Properties predicted by machine learning for possibly hypothetical materials:

Within ML-DFT-HSE06, Ba3Mo2O9 [C2/c] is found to have an estimated electronic band gap of 3.89 eV.
Within ML-DFT-r2SCAN, the interchange of one La atom and one Sc atom in La3ScSi2 [Immm] (charge: 0) is found to have an energy cost of swapping two nearby atoms of 0.49 eV.
the gallium nitride/a-La0.6Mg0.4S0.79N0.34 interface was studied in ML-r2SCAN with hybrid band edges (remark: a learned potential made the glass; this method failed a lab check), where its Ec(La0.6Mg0.4S0.79N0.34) - Ec(GaN) equals 0.66 eV.
Within ML-DFT-HSE06, Li2Ni3AsO8 [C2/c] is found to have an estimated electronic band gap of 2.04 eV.
Interstitial Pa in InPa3O8 [R-3m] was studied in ML-r2SCAN+rVV10 with HSE06 band edges (remark: further charges may be stable), where its (1-/0) thermodynamic transition level above the valence band edge equals 1.72 eV.
Within ML-DFT-r2SCAN, crystalline HfTaC2 on a-ZrO2 (remark: a learned potential made the glass) is found to have an unrelaxed work of separation of 2.17 J/m².
Within ML-DFT-HSE06, C10H6N6O3 [P1] is found to have an estimated electronic band gap of 2.94 eV.
the Li6AcSb3(10-14) surface [R-3m] (from the bulk band edges) was studied in ML-r2SCAN+rVV10, where its ionization energy equals 3.56 eV.